In3La2Mg3Pt [P-62m, #189]; ML-DFT (r2SCAN); elastic constant (C33): 86 GPa
Au5MoP4 [P21/m, #11]; ML-r2SCAN+rVV10; elastic constant (C33): 180 GPa
CuNi3 [Cmmm, #65]; ML-DFT (r2SCAN); elastic constant (C33): 328 GPa
La5N6Sc [C2/m, #12]; ML-DFT (r2SCAN); elastic constant (C33): 233 GPa
Ca3TiAg4Sn4 [P63/mmc]; ML-DFT (r2SCAN); elastic constant (C33): 79 GPa
CuGe28H28N2Se8 [P-1, #2]; ML-r2SCAN+rVV10; elastic constant (C33): 36 GPa
As6BTi10 [P-31m, #162]; ML-DFT (r2SCAN); elastic constant (C33): 268 GPa
CaCoF5 [C2/c]; ML-r2SCAN+U; elastic constant (C33): 139 GPa
In4O9Sr3 [R32, #155]; ML-DFT (r2SCAN); elastic constant (C33): 248 GPa
Sr5W4 [Cmcm, #63]; ML-DFT (r2SCAN); elastic constant (C33): 59 GPa
Hf3V2GaCo3Sn2 [P4mm]; ML-DFT (r2SCAN); elastic constant (C33): 209 GPa
Co4La6Pd3Sn8Sr [P-62m, #189]; ML-DFT (r2SCAN); elastic constant (C33): 118 GPa
CaNiO3 [P63mc, #186]; ML-r2SCAN+U; elastic constant (C33): 314 GPa
C10Cu9 [P-1, #2]; ML-r2SCAN+rVV10; elastic constant (C33): 274 GPa
NaSc(SeO3)2 [Pna21]; ML-DFT (r2SCAN); elastic constant (C33): 67 GPa
B2FeV6 [P-62m, #189]; ML-DFT (r2SCAN); elastic constant (C33): 345 GPa
Ag3Ca6Mg5Sn24Y3 [F222, #22]; ML-DFT (r2SCAN); elastic constant (C33): 84 GPa
F5NaPdRb2 [P4/mbm, #127]; ML-DFT (r2SCAN); elastic constant (C33): 61 GPa
AsCaNa [P-62m, #189]; ML-DFT (r2SCAN); elastic constant (C33): 83 GPa
Au2B4CrFe2Mn [P4/mmm, #123]; ML-DFT (r2SCAN); elastic constant (C33): 252 GPa
IrMnPtV [Pmmm, #47]; ML-DFT (r2SCAN); elastic constant (C33): 319 GPa
AgCdCoTe3 [Cm, #8]; ML-r2SCAN+rVV10 and r2SCAN; elastic constant (C33): 68 GPa
CrGa2Sn4 [R3m, #160]; ML-DFT (r2SCAN); elastic constant (C33): 86 GPa
CNb2Zn [P21/m, #11]; ML-DFT (r2SCAN); elastic constant (C33): 291 GPa